cubic Hf2InRh2Tl(100) surface (space group F-43m) / ML-r²SCAN / surface energy 1.6 J/m2